Rough figures, taken from calculations and perturbed at random

Compound & Case & Method & Remark & Transition level (4+/2+) below Ec [eV] \\
\hline
gallium nitride (GaN) & complex of a C dopant on a N site and a C dopant on a N site & approximate HSE06 & C_N–C_N(+4) may not be converged; the host may rearrange around C_N–C_N(+4) & 2.53 \\